Output of a DFT surrogate for known or invented materials (not simulated directly)

ML-r2SCAN predicts that Lu2AlTl3Hg2P3Br19 in C2/c has a magnetization M of 0.000 μ_B/atom.